Within ML-r2SCAN+rVV10 and r2SCAN, AgBTeSe (#24) is found to have a maximum shear piezoelectric response d_shear of 15 pC/N.
Within ML-r2SCAN + spin-orbit coupling, RbSrVS4 (#11) is found to have a conduction-band spin-splitting constant α of 0.000 eV Å.
SrNi5Ge8Os4 (#8) was studied in ML-r2SCAN, where its max. plasma freq. equals 2.6 eV.
Ba2Pt3Fe4In (#115) was studied in ML-r2SCAN, where its longitudinal speed of sound equals 3.5 km s⁻¹.
amorphous Si94Mo6 oxynitride with 72% N was studied in ML-r2SCAN+rVV10 (remark: a learned potential made the glass), where its average distance between bonded atoms equals 1.76 Å.
Within ML-r2SCAN, Ti4Co8Ge3Si (#166) is found to have a degree of spin polarisation at the Fermi energy of 100 %.
Within ML-r2SCAN, Cs3Na2GaMo4O16 (I-42d) is found to have an ab-plane effective electron mass of 5 m_e.
Within ML-r2SCAN+rVV10, Rb2PdH4 (#45) is found to have a vibrational free energy at 600 K of -31 meV/atom.
Ca2Sn3O8 (#166) was studied in ML-DD-r2SCANH with spin-orbit coupling, where its DD-r²SCANH direct–fundamental gap difference Eg,dir − Eg equals 0.14 eV.
Within ML-r2SCAN and r2SCAN+rVV10, Li4LuCl7 (#4) is found to have an ionic part of the relative permittivity of 5.
Rb2LiF6 (#164) was studied in ML-HSE06, where its birefringence δ equals 0.37.
Within ML-r2SCAN, CuGaSi2 (#12) is found to have a bulk/shear modulus ratio of 1.8.